Machine-learning estimates, not calculations

α-Al2O3, Hf on Al's site next to Sn on Al's site / ML-predicted HSE06 (remark: shallow levels aren't counted) / energy of the +2/0 transition above the valence band top 4.84 eV
monoclinic HfO2, extra, interstitial Cu atom beside Al replacing a Hf atom / ML-estimated HSE06 / pair binding energy for a Fermi level at the conduction band's bottom 0.47 eV
tetragonal ZrO2, Zn_Zr–V_Zr complex [-6] / ML-predicted r2SCAN / migration barrier 2.6 eV
WSe2 (space group P63/mmc), -1 state of B_i, bulk 2H / ML-predicted r2SCAN / hopping barrier for long-range diffusion 1.19 eV